Surrogate-model predictions

- Im-3m Fe(110) on P63/mmc Sr(10-11): ML-estimated r2SCAN+rVV10 work of separation per unit area 2.25 J m-2
- praseodymium(0001) [P63/mmc]/iron disilicide (110) [Cmce] junction: ML-estimated r2SCAN+rVV10 (remark: this method failed a lab check: work of separation) work of separation per unit area 3.6 J m-2
- Pm-3m FeCo(110) on I-4 ZnIn2Se4(100): ML-estimated r2SCAN+rVV10 (remark: this method failed a lab check: work of separation) work of separation per unit area 1.55 J m-2
- zinc(0001) [P63/mmc]/aluminum phosphide (111)A [F-43m] junction: ML-estimated r2SCAN+rVV10 (remark: this method failed a lab check: work of separation) work of separation per unit area 1.17 J m-2
- P21/m TaS3(10-1) on Pmc21 ScAlN2(010) [wurtzite (10-10)]: ML-estimated r2SCAN+rVV10 (remark: this method failed a lab check: work of separation) work of separation per unit area 1.32 J m-2
- Sr2Sn(001) [Pnma]/manganese titanate (01-12) [R-3] junction: ML-estimated r2SCAN+rVV10 work of separation per unit area 1.18 J m-2
- SrMg(111) [Pm-3m]/strontium zinc oxide (001) [Pnma] junction: ML-estimated r2SCAN+rVV10 (remark: this method failed a lab check: work of separation) work of separation per unit area 1.48 J m-2
- Na3OCl(100) [Pm-3m]/Cu2CdGeTe4(001) [I-42m] junction: ML-estimated r2SCAN+rVV10 work of separation per unit area 0.89 J m-2
- Pm-3m BaSnO3(100) on I4/mmm Rb2HgO2(001): ML-estimated r2SCAN+rVV10 work of separation per unit area 1.67 J m-2
- thulium(10-10) [P63/mmc]/Nb6C5(11-1) [C2/m] junction: ML-estimated r2SCAN+rVV10 work of separation per unit area 3.76 J m-2
- ruthenium dioxide (101) [P42/mnm]/tungsten(100) [Im-3m] junction: ML-estimated r2SCAN+rVV10 work of separation per unit area 4.94 J m-2
- ThNi2(0001) [P6/mmm]/Co2AlSi2(0001) [P-3m1] junction: ML-estimated r2SCAN+rVV10 work of separation per unit area 5.02 J m-2
- hafnium disilicide (001) [Cmcm]/Sr3As4(010) [Fdd2] junction: ML-estimated r2SCAN+rVV10 (remark: this method failed a lab check: work of separation) work of separation per unit area 1.2 J m-2
- Li2PdO2(001) [Immm]/Sr2GeSe4(010) [Ama2] junction: ML-estimated r2SCAN+rVV10 work of separation per unit area 0.53 J m-2
- Nb2B3(111) [Cmcm]/calcium(111) [Fm-3m] junction: ML-estimated r2SCAN+rVV10 work of separation per unit area 2.28 J m-2
- nickel(111) [Fm-3m]/potassium chloride (100) [Fm-3m] junction: ML-estimated r2SCAN+rVV10 (remark: this method failed a lab check: work of separation) work of separation per unit area 0.39 J m-2
- titanium(10-10) [P63/mmc]/barium hydride bromide (001) [P4/nmm] junction: ML-estimated r2SCAN+rVV10 (remark: this method failed a lab check: work of separation) work of separation per unit area 0.88 J m-2
- V3B4(110) [Immm]/cobalt(111) [Fm-3m] junction: ML-estimated r2SCAN+rVV10 work of separation per unit area 4.52 J m-2
- palladium(100) [Fm-3m]/Mo2GaC(0001) [P63/mmc] junction: ML-estimated r2SCAN+rVV10 work of separation per unit area 5.26 J m-2
- iron monoboride (210) [Pnma]/BaNb4O6(100) [P4/mmm] junction: ML-estimated r2SCAN+rVV10 work of separation per unit area 3.31 J m-2
- yttrium(0001) on top of lithium niobate-type lithium niobate (11−20): ML-estimated r2SCAN+rVV10 (remark: this method failed a lab check: a work of adhesion's change between two substrates) interface separation energy 2.51 J m-2
- niobium phosphide (103) [I41md]/thallium(10-10) [P63/mmc] junction: ML-estimated r2SCAN+rVV10 work of separation per unit area 1.17 J m-2
- platinum disulfide (0001) [P-3m1]/yttrium oxyfluoride (0001) [R-3m] junction: ML-estimated r2SCAN+rVV10 work of separation per unit area 0.27 J m-2
- Ta5B6(010) [Cmmm]/bismuth oxybromide (001) [P4/nmm] junction: ML-estimated r2SCAN+rVV10 (remark: this method failed a lab check: work of separation) work of separation per unit area 0.34 J m-2
- vanadium(110) [Im-3m]/alumina(01-12) [R-3c] junction: ML-estimated r2SCAN+rVV10 (remark: this method failed a lab check: work of separation) work of separation per unit area 2.31 J m-2
- silver(100) [Fm-3m]/copper tantalum telluride (110) [P-43m] junction: ML-estimated r2SCAN+rVV10 (remark: this method failed a lab check: work of separation) work of separation per unit area 0.84 J m-2
- aluminum antimonide (100) [F-43m]/CuRhO2(01-12) [R-3m] junction: ML-estimated r2SCAN+rVV10 work of separation per unit area 2.03 J m-2
- R-3m PtCoO2(01-12) on Pbam Y4C5(010): ML-estimated r2SCAN+rVV10 work of separation per unit area 2.62 J m-2
- NaRhO2(10-14) [R-3m]/strontium titanate (100) [Pm-3m] junction: ML-estimated r2SCAN+rVV10 work of separation per unit area 1.48 J m-2
- Ti2AlN(0001) [P63/mmc]/Zr3GeO8(103) [I-42m] junction: ML-estimated r2SCAN+rVV10 (remark: this method failed a lab check: work of separation) work of separation per unit area 3.92 J m-2
- ytterbium(111) [Fm-3m]/ditungsten boride (101) [I4/mcm] junction: ML-estimated r2SCAN+rVV10 work of separation per unit area 2.79 J m-2
- cobalt aluminide (110) on top of fluorite-type cadmium fluoride (111): ML-estimated r2SCAN+rVV10 (remark: this method failed a lab check: a work of adhesion's change between two substrates) interface separation energy 1.06 J m-2